amorphous La76Al19Hf5 oxide / ML-DFT-r2SCAN (remark: a learned potential made the glass) / static dielectric constant ε0 23.3